Estimated by a model fitted to DFT

Hf0.5Zr0.5O2 in hafnia's polar orthorhombic form, with Hf and Zr in alternate (001) planes, Al in place of one Zr atom next to a vacant Hf site by ML-estimated HSE06 → binding energy (Fermi level at the conduction band's bottom) -0.07 eV
θ-Al2O3 (C2/m), P on O's site next to Sb on Al's site by ML-HSE06 → energy released by the reaction P_O(+1) + Sb_Al(+2) → P_O–Sb_Al(+3) -0.4 eV
m-HfO2, Na_Hf substitution paired with tantalum substituting for hafnium by ML-estimated HSE06 → defect-pair binding energy for Na_Hf(-3) + Ta_Hf(0) → Na_Hf–Ta_Hf(-3) 0.21 eV
Si-I, bismuth substituting for silicon paired with a Co_i interstitial by ML-estimated HSE06 → binding energy for all-neutral constituents 0.24 eV
zircon, ZrSiO4, Ca_Si-C_i pair by ML-predicted HSE06 → binding energy of the pair in charge state -1 1.64 eV
hafnon (HfSiO4), nearest-neighbor pair of a Sn atom occupying a Si site and Sn substituting for Si by surrogate HSE06 → complex binding energy, Sn_Si(-2) + Sn_Si(0) → Sn_Si–Sn_Si(-2) 0.28 eV
CuAu-I ordered InGaAs2 (P-4m2), Al on the Ga site paired with C substituting for As, an ordered alloy by ML-estimated HSE06 → binding energy of the neutral pair 0.08 eV
wurtzite GaN (P63mc), complex of Hf in place of one Ga atom and an extra, interstitial Mn atom by ML-predicted HSE06 → binding energy (positive if they attract) (Hf_Ga(+1) + Mn_i(+2) → Hf_Ga–Mn_i(+3)) -0.88 eV
quartz (SiO2) (P3221), C atom at an interstitial site beside Zr substituting for Si by ML-estimated HSE06 → complex binding energy, Zr_Si(0) + C_i(-2) → Zr_Si–C_i(-2) 1.37 eV
zinc-blende InP, nearest-neighbour configuration of Al on the In sublattice and one Be atom in place of a host In atom by ML-predicted HSE06 → neutral-state association energy -0.06 eV
hexagonal BN, complex of a Zn atom occupying a B site and a H atom at an interstitial site by ML-predicted HSE06 → neutral complex dissociation energy 4.67 eV
hexagonal lanthanum(III) oxide (P-3m1, no. 164), carbon in an interstitial position adjacent to vanadium in an interstitial position by ML-estimated HSE06 → binding energy E_b for C_i^{2-} + vanadium_i^{-} -> (C_i–vanadium_i)^{3-} (energy released on pairing) 0.84 eV